Estimated by a model fitted to DFT

Calculations on an YB₂(10-11) [P6/mmm]/LaSe(100) [Fm-3m] stack with estimated r2SCAN+rVV10 yield an interface separation energy of 1.31 J m⁻².

With estimated r2SCAN+rVV10, we obtain for a ThSe(100) [Fm-3m]/BiInO₃(010) [Pna2₁] stack (remark: this method failed a lab check: work of separation) an interface separation energy of 2.94 J m⁻².

Calculations on a MgPd(110) [Pm-3m]/AgCuS(100) [Cmcm] stack with estimated r2SCAN+rVV10 (remark: this method failed a lab check: work of separation) yield an interface separation energy of 1.53 J m⁻².

Calculations on a Ba₅Ta₄O₁₅(0001) [P-3m1]/CaPdF₆(01-12) [R-3] stack with estimated r2SCAN+rVV10 yield an interface separation energy of 0.55 J m⁻².